* Cu4Hf3O8 (Ibam): ML-r²SCAN shear modulus 40.9 GPa
* Tl$_{2}$Nb$_{4}$O$_{11}$ (R$\bar{3}$c): ML-HSE predicted energy band gap 2.88 eV
* interface between largely disordered Cd and a-HfO$_{2}$: ML-r²SCAN (remark: a learned potential made the glass) unrelaxed work of separation 0.52 J/m²
* S in Al at 600 K: ML-r²SCAN free energy of grain boundary segregation -1.05 eV
* Ti8TaN9 (I4/mmm), (110) surface: ML-r²SCAN surface energy γ 1.54 J/m²
* HfNbSb(210) surface (Pnma): ML-r²SCAN E$_{vac}$ − E$_{F}$ 4.09 eV
* Bi$_{2}$OS$_{2}$ (001) deposited on Bi$_{2}$OS$_{2}$ (001), coincidence cell 2: ML-r2SCAN+rVV10 with HSE06 band edges valence band discontinuity ΔE$_{v}$ (positive if higher in the film) 0.02 eV
* amorphous Sb$_{4}$Te$_{72}$Se$_{24}$: ML-r2SCAN+rVV10 (remark: a learned potential made the glass) tensile modulus 18.3 GPa